Estimated by a model fitted to DFT

| Formula | Space group | Case | Functional | Remark | Result |
|---|---|---|---|---|---|
| monoclinic HfO2 | - | complex formed by Cu at an interstitial site and substitutional F on the O site | surrogate HSE | shallow levels aren't counted | triple donor level (+3/+2) above Ev 2.07 eV |
| GaN | P63mc | B migration by the interstitial mechanism, wurtzite, charge -1 | ML-r²SCAN | - | migration barrier 1.76 eV |
| monoclinic Ga2O3 | - | complex formed by substitutional Zr on the Ga site and substitutional W on the Ga site | ML-predicted HSE | - | binding energy Eb for neutral defects (positive means attraction) 0.08 eV |
| c-Si | - | complex formed by Pd at a substitutional site and P at a substitutional site | ML-estimated HSE | shallow levels aren't counted | donor level (+1/0) below Ec 0.59 eV |
| 4H-SiC | P63mc | B on C's site next to interstitial N | surrogate HSE | shallow levels aren't counted | double acceptor level (-1/-2) above Ev 2.86 eV |
| HfZrO4 | Pc | Sb on Zr's site next to interstitial N, an ordered alloy | ML-estimated HSE | shallow levels aren't counted | transition level (+2/0) above Ev 2.33 eV |
| TiO2 | I41/amd | migration of the Mo interstitial, anatase, 2+ charge state | surrogate r²SCAN | - | migration barrier 1.48 eV |
| α-Al2O3 | - | complex formed by substitutional In on the Al site and substitutional Ga on the Al site | surrogate HSE | - | binding energy Eb for neutral defects (positive means attraction) 0 eV |
| hexagonal BN | - | complex formed by substitutional Nb on the B site and substitutional F on the N site | ML-HSE | shallow levels aren't counted | triple donor level (+3/+2) above Ev 0.62 eV |
| SrTiO3 | I4/mcm | Ni migration by the interstitial mechanism, tetragonal, charge +2 | estimated r²SCAN | - | migration barrier 1.97 eV |
| zinc-blende ZnSe | F-43m | B on Zn's site next to Sb on Zn's site | ML-estimated HSE | shallow levels aren't counted | double donor level (+2/+1) above Ev 1.56 eV |
| rutile GeO2 | - | complex formed by substitutional Si on the Ge site and substitutional Cu on the Ge site | ML-estimated HSE | - | binding energy Eb for neutral defects (positive means attraction) 0.32 eV |
| wurtzite ZnO | P63mc | In on Zn's site next to interstitial Cl | estimated HSE | - | binding energy Eb for (In_Zn-Cl_i)⁺² from In_Zn⁺¹ + Cl_i⁺¹ (positive means attraction) -0.57 eV |
| w-AlN | - | complex formed by substitutional W on the Al site and substitutional As on the N site | surrogate HSE | - | binding energy Eb for neutral defects (positive means attraction) 0.95 eV |
| ZrSiO4 | I41/amd | complex formed by substitutional Y on the Si site and substitutional W on the Si site | ML-predicted HSE | - | binding energy Eb for (W_Si-Y_Si)⁺² from W_Si⁺² + Y_Si⁰ (positive means attraction) 0.26 eV |
| beta-Si3N4 | - | complex formed by Li at an interstitial site and substitutional Sn on the Si site | ML-HSE | shallow levels aren't counted | transition level (-1/-3) above Ev 5.61 eV |
| zinc-blende GaAs | F-43m | Ag on Ga's site next to Zn on Ga's site | ML-predicted HSE | - | binding energy Eb for Fermi energy at the valence band edge (positive means attraction) 0.17 eV |
| La2O3 | P-3m1 | vacancy-assisted diffusion of substitutional Ta on La sites, hexagonal, 1- charge state | estimated r²SCAN | - | migration barrier 2.12 eV |
| cubic In2O3 | - | complex formed by Fe at an interstitial site and substitutional Si on the In site | ML-estimated HSE | shallow levels aren't counted | double donor level (+2/+1) above Ev 2.32 eV |
| Sc2O3 | Ia-3 | Be migration by the interstitial mechanism, bixbyite, charge +2 | ML-estimated HSE | - | migration barrier 1.87 eV |
| CdTe | F-43m | migration of the Ta interstitial, zinc-blende, 3+ charge state | surrogate r²SCAN | - | migration barrier 1.34 eV |
| Y3Al5O12 | Ia-3d | migration of the Ta interstitial, garnet, 5+ charge state | estimated r²SCAN | - | migration barrier 1.81 eV |
| ZnTe | F-43m | migration of the Mn interstitial, zinc-blende, 2+ charge state | estimated r²SCAN | - | migration barrier 0.62 eV |
| rhombohedral LaAlO3 | R-3c | Sc on La's site next to Y on Al's site | surrogate HSE | - | binding energy Eb for (Sc_La-Y_Al)⁺² from Sc_La⁺¹ + Y_Al⁺¹ (positive means attraction) 0.47 eV |